Estimates for ideal, clean interfaces

Fe₃Si(111) (Fm3̄m)/K₂PdCl₄(100) (P4/mmm) interface | ML-estimated r2SCAN+rVV10 (remark: this method failed a lab check: work of separation) | work of separation: 1 J m⁻²
LaB₆(111) (Pm3̄m)/MgTiO₃(0001) (R3̄) interface | ML-estimated r2SCAN+rVV10 (remark: this method failed a lab check: work of separation) | work of separation: 0.9 J m⁻²
SrIn₂P₂(101̄0) (P6₃/mmc)/ZnTe(110) (F4̄3m) interface | ML-estimated r2SCAN+rVV10 | work of separation: 0.6 J m⁻²
Ru(101̄1) (P6₃/mmc)/Li₂ZrF₆(202̄1) (P3̄1m) interface | ML-estimated r2SCAN+rVV10 (remark: this method failed a lab check: work of separation) | work of separation: 0.3 J m⁻²
InBi(001) (P4/nmm)/HoTe(100) (Fm3̄m) interface | ML-estimated r2SCAN+rVV10 | work of separation: 0.7 J m⁻²
YNi₂(100) (Fd3̄m)/NaCl(100) (Fm3̄m) interface | ML-estimated r2SCAN+rVV10 (remark: this method failed a lab check: work of separation) | work of separation: 0.4 J m⁻²
RuAl(110) on B-ended MgB2(10−14) (aluminium diboride structure) | ML-estimated r2SCAN+rVV10 (remark: this method has passed no lab check, and failed one on pairs that react) | work of separation: 2.8 J m⁻²
P63/mmc Nb2AlC(0001) on P-3m1 MgI2(0001) | ML-estimated r2SCAN+rVV10 (remark: this method failed a lab check: work of separation) | work of separation: 0.4 J m⁻²
Ir(111) (Fm3̄m)/TaNi₂(112) (I4/mmm) interface | ML-estimated r2SCAN+rVV10 | work of separation: 5.3 J m⁻²
Pt₂Ge(101̄0) (P6̄2m)/AlAs(110) (F4̄3m) interface | ML-estimated r2SCAN+rVV10 (remark: this method failed a lab check: work of separation) | work of separation: 2 J m⁻²
CsPbF₃(110) (Pm3̄m)/SrBi₂O₄(100) (C2/m) interface | ML-estimated r2SCAN+rVV10 | work of separation: 0.2 J m⁻²
Co₂MnSi(110) (Fm3̄m)/MoSi₂(110) (I4/mmm) interface | ML-estimated r2SCAN+rVV10 | work of separation: 4 J m⁻²
LaRu₂(111) (Fd3̄m)/Pt₂Ge₃(100) (Pnma) interface | ML-estimated r2SCAN+rVV10 | work of separation: 3 J m⁻²
Mo(110) bonded to anti-CdI2-structured Nb₂C(011̄1) | ML-estimated r2SCAN+rVV10 (remark: this method has passed no lab check, and failed one on pairs that react) | work of separation: 4.5 J m⁻²
As₂Te₃(001) (C2/m)/CaNb₂O₆(100) (Pbcn) interface | ML-estimated r2SCAN+rVV10 | work of separation: 0.4 J m⁻²
Pm-3m TmIn3(100) on P6/mmm YB2(10-11) | ML-estimated r2SCAN+rVV10 | work of separation: 2.2 J m⁻²